{"compound": "CsHf7GaTe14Se2", "space_group": "P21/m", "system": "at 300 K", "method": "ML-DFT-r2SCAN", "isotopically pure lattice thermal conductivity [W/(m K)]": 0.79}
{"compound": "Mg3Al2O6", "space_group": "R3", "system": "at 300 K", "method": "ML-r2SCAN+rVV10", "isotopically pure lattice thermal conductivity [W/(m K)]": 13.8}